monoclinic CuNiF6 in No. 14 | ML-r2SCAN+U (remark: without LO-TO splitting) | highest zone-center phonon frequency 605 cm⁻¹
Mg2MnTi2O8 in Pmn21 | ML-r2SCAN+U (remark: without LO-TO splitting) | highest zone-center phonon frequency 775 cm⁻¹